# Approximate values from a learned model for known or invented materials (not calculations)

Task: estimate the ML-r²SCAN+rVV10 result for a (11-28) slab of hexagonal Al2Sr2Ge2O (P6_3/mmc).
Answer: specific surface energy 1.09 J/m^2

Task: estimate the ML-r2SCAN meta-GGA result for NbC on CdZnTe2(001).
Answer: areal energy density of the interface 0.97 J/m^2

Q: What does ML-r²SCAN with HSE06 band edges give for CdSe(10-10) with a TiCr2 overlayer (remark: this method failed a lab check)?
A: The n-SBH is -0.18 eV.

Task: estimate the ML model of a learned potential result for amorphous silicon-arsenic-selenium-sulfur (24 at.% Si, 18 at.% As, 32 at.% Se and 26 at.% S).
Answer: density 2.81 g/cm^3

Task: estimate the ML-r2SCAN meta-GGA result for tetragonal Al4AuCu (P4/mmm).
Answer: ħω_p (r²SCAN) 7.13 eV

Task: estimate the ML model of a learned potential result for amorphous Sb20Se66S14.
Answer: density 4.49 g/cm^3

Q: What does ML-r²SCAN+rVV10 with HSE06 band edges give for Fm-3m NdS(100) on P-4m2 CdZnTe2(100) [zincblende (110)] (remark: this method failed a lab check; 4f levels left out)?
A: The n-SBH is 0.49 eV.

Q: What does ML-r2SCAN meta-GGA give for ZnO(000-1) with a Mo2N overlayer?
A: The areal energy density of the interface is 0.17 J/m^2.